Ti3SiC2 on β-Ga2O3(001)
functional: ML-r²SCAN
specific interfacial energy: -2.74 J m⁻²

orthorhombic La3ScAu2 (space group Ibam)
functional: ML-r²SCAN
plasma frequency ω_p: 2.56 eV

tetragonal Co2Ge3As8S16 (space group P-4)
functional: ML-r²SCAN
electron effective mass: 2.33 m_e

rhombohedral TiGa4 (space group R-3m)
functional: ML-r²SCAN
predicted band gap E_g: 0.00 eV

LiVPO4 (space group P21/m), at 300 K
functional: ML-r²SCAN+U
κ_lat without phonon-isotope scattering: 9.6 W/(m·K)

Na2PbTeO6 (space group P-31c)
functional: ML-r²SCAN
static relative permittivity: 8.8

monoclinic La6TiNb5Ru2C13 (100) (space group C2/m)
functional: ML-GGA-PBEsol
surface energy γ: 1.25 J m⁻²

Mg4SnIr2O12 (space group I4/m), Sn and Mg on each other's sites, charge: 0
functional: ML-r²SCAN
site-exchange energy for two neighboring atoms: 0.70 eV

CsMgInSe2 (space group Pnma)
functional: ML-r²SCAN
electronic part of the relative permittivity at the r²SCAN level: 5.70

R-3m Sb(01-15) on Pmc21 AlInN2(010) [wurtzite (10-10)]
functional: ML-r²SCAN+rVV10
remark: this method failed a lab check
W_sep: 1.26 J m⁻²

Li2Ni3FeSc2O8 (space group C2)
functional: ML-HSE
predicted band gap E_g: 3.16 eV

cubic Ca2YTa4Ga4 (space group I-43m)
functional: ML-r²SCAN, quasi-harmonic to first order
average linear CTE at room temperature (r2SCAN): 9.0 10⁻⁶/K

rhombohedral Ti5In3Mo5C3N4 (11-20) (space group R3m)
functional: ML-r²SCAN
work function Φ: 3.90 eV

V3Pd on Cd2SeTe(001)
functional: ML-r²SCAN with HSE06 band edges
remark: this method failed a lab check
n-type Schottky barrier: 0.05 eV

crystalline NiV/a-Al2O3 interface
functional: ML-r²SCAN
remark: a learned potential made the glass
unrelaxed W_ad: 2.89 J m⁻²

trigonal Ac2CoNi3GeAu2 (space group P3m1)
functional: ML-r²SCAN
ΔE_f: -0.41 eV atom⁻¹